Rough figures, taken from calculations and perturbed at random.

Within the approximate hybrid DFT (HSE06) approximation, the metastable transition level below conduction band (+2/+1) for a pair made of C on the Al site and C on the O site in α-aluminum oxide (No. 167) (remark: a level of C_Al–C_O may be missing) takes the value about 5.49 eV.
The approximate LDA (VASP, on a learned potential's structure, grain ang: 12, mesh ang: 21) number for the segregation energy per defect of the Ir Σ17(223) GB with H_i (site 2) + C_i (site 3) + N_Ir (loose site) + P_Ir (tight site) is about -1.1 eV.
System: a pair made of S on the O site and F at an interstitial site in alpha-quartz silicon dioxide (No. 154); functional: approximate hybrid DFT (HSE06); transition level below conduction band (+1/0): 5.61 eV.
The value we adopt for the approximate HSE06+SOC shift of the electron barrier of a-Ni0.50Si0.50/Si interface model 4 with Sn_Si in plane 3 (site 3, 4 Si in the first shell) is -0.2 eV.
The binding energy (positive if they attract) (between neutral defects) obtained with approximate hybrid DFT (HSE06) for a pair made of C on the B site and C on the B site in cubic boron nitride (No. 216) is about 1.94 eV.
Based on approximate r²SCAN (VASP, relaxed), the shift of the electron barrier for P substituting for Ge in plane 3 (site 3, 1 Ge and 3 Si neighbors) at the a-Ti0.50(Si,Ge)0.50/Si0.5Ge0.5 interface, sample 4 is estimated at about -0.4 eV.
Note that the approximate PBE0 binding energy (positive if they attract) (Al_Hf(-1) + N_O(-1) → Al_Hf–N_O(-2)) for a pair made of Al on the Hf site and N on the O site in monoclinic HZO (No. 7, an ordered alloy) is about 0.08 eV.
In the case of the Bi-on-N substitutional defect at the interface of In0.25Ga0.75N on (0001)-oriented GaN (2.85×10¹⁴ per cm²), the segregation energy (from the interior of In0.25Ga0.75N) from approximate DFT (r2SCAN) is -0.05 eV.
With exchange and correlation described by approximate hybrid DFT (HSE06), the segregation energy (from the interior of In0.5Ga0.5P) for B in place of Ga or In at the interface of In0.5Ga0.5P on GaAs(001) (1.56×10¹⁴ per cm²) is -0.10 eV.
For Be on Ga's site next to Ti on Ga's site in beta-Ga2O3 (C2/m), we find the approximate hybrid DFT (HSE06) binding energy (positive if they attract) (between neutral defects) to be about 2.6 eV.
Estimated electron barrier for amorphous Ta1O1.52N0.65 on GaN (remark: a learned potential made the glass; this method failed a lab check: barrier for electrons) (approximate r²SCAN with hybrid band edges): 0.4 eV.
In this work, the binding energy (positive if they attract) (Ga_As(+1) + Si_As(-1) → Ga_As–Si_As(0)) for Ga on As's site next to Si on As's site in zinc-blende GaAs (F-43m) at the approximate hybrid DFT (HSE06) level is about -0.22 eV.
Method: approximate DFT (r2SCAN); property: segregation energy (from the interior of Ge); structure: an interfacial P_Ge or P_Si defect in the Ge/Si(110) heterostructure (0.8×10¹⁴ per cm²); value: about -0.02 eV.
Turning to B migration by the interstitial mechanism in NiSi (Pnma, orthorhombic), the approximate DFT (r2SCAN) migration barrier (along [1 0 0]) amounts to 0.4 eV.
At the approximate hybrid DFT (HSE06) level, the transition level below conduction band (+1/0) for a pair made of La on the Hf site and H at an interstitial site in monoclinic hafnia is about 5.5 eV.
According to approximate r²SCAN (VASP, relaxed), the segregation energy from the bulk for a-Zr0.50Si0.50/Si interface model 2 with Sb_Si in plane 4 (site 1, 4 Si in the first shell) equals about -0.49 eV.
